# Approximate values from a learned model for real and hypothetical materials

When AlRhNi8La2 (#65) is calculated with ML-r2SCAN, the formation energy is -0.34 eV/atom.
We ran ML-r²SCAN with HSE06's shift on amorphous Ta49Sb47La4 oxide (remark: a learned potential made the glass; this method failed a lab check) and found that its predicted Tauc gap is 4.23 eV.
We ran ML-r2SCAN on Y2ON (#15) and found that its plasma frequency is 5.50 eV.
We ran ML-HSE06 on Ga on B's site in BaB4O7 (Pnma) (remark: further charges may be stable) and found that its transition level above valence band (+1/0) is 1.02 eV.
We ran ML-HSEsol on LiLu(CO3)2 (R-3) and found that its predicted band gap is 6.94 eV.
When a GaAs1−xPx (x = 0.5)/gallium phosphide heterostructure, pseudomorphic on Ge(110) is calculated with ML-HSE06 with spin–orbit coupling (remark: this method failed a lab check), the hole barrier from the first layer into the second is 0.16 eV.
When the (100) surface of CsBr4Cl (I41/amd) is calculated with ML-r²SCAN+rVV10, the surface energy is 0.17 J/m2.
We ran ML-r2SCAN on RuZn5 (Immm) and found that its plasma frequency is 4.33 eV.